ML estimates for real and hypothetical materials (not calculations)

When ScMnGa5 [Fmm2, #42] is calculated with ML-r²SCAN, the magnitude of the spin polarisation P at the Fermi energy is 0.2 %.